Estimates, from a fitted model

# ML-estimated total thermal conductivity [W/(m K)]
samarium rhodium arsenide (SmRhAs2) 8.8
PbAg2GeSe4 0.324
RuP3S9 3.91
Mn0.97Cr0.0184Sb0.0016Ba0.005RuO3 (R-3c) 4.56
Si3NiAs4 7.3
Sc0.77In0.23BO3 8.0
aluminum telluride (Al4Te3) 2.28
Ni3Se2Cl2O6 3.27
rubidium aluminum antimonide (Rb2Al2Sb3) 1.54
AlGeTe3 1.05
ordered Cs0.5Li1.5Se 1.68
Nd3Fe3SiS9Se2 1.17
indium germanide (In2Ge5) 16.4
NiP4Sn3 15.4
neodymium aluminum sulfide (NdAlS3) 1.41
Tl2As2PtS5 0.96